Calculated results with some random noise added

approximate r²SCAN predicts that interstitial Ta diffusion in diamond-cubic Ge in Fd-3m, #227 (+1 charge state, unpaired electrons: 2) has a migration barrier for 3D diffusion of 0.87 eV.
approximate r²SCAN predicts that interstitial Mo diffusion in rutile GeO2 in P42/mnm, #136 (+2 charge state, unpaired electrons: 2) has a migration barrier along [0 0 1] of 2 eV.